Machine-learning estimates, not calculations

monoclinic zirconia, interstitial sodium atom adjacent to a substitutional selenium impurity at the oxygen site by estimated HSE06 hybrid DFT → pair binding energy (> 0 is attractive) for neutral defects 0.33 eV
o-hafnium oxide (space group Pca2₁, no. 29), substitutional lanthanum impurity at the hafnium site adjacent to a substitutional arsenic impurity at the oxygen site by surrogate HSE06 hybrid DFT → pair binding energy (> 0 is attractive) for (As(O)-La(Hf))⁶⁺ from As(O)⁷⁺ + La(Hf)¹⁻ 1.79 eV
beta-gallium oxide (space group C2/m, no. 12), interstitial fluorine atom adjacent to a substitutional boron impurity at the gallium site by ML-HSE06 hybrid DFT → pair binding energy (> 0 is attractive) for neutral defects 0.69 eV
bixbyite In2O3 (space group Ia-3), As on O's site next to Ca on In's site by ML-HSE06 hybrid DFT → pair binding energy (> 0 is attractive) for (As(O)-Ca(In))⁴⁺ from As(O)⁵⁺ + Ca(In)¹⁻ 2.69 eV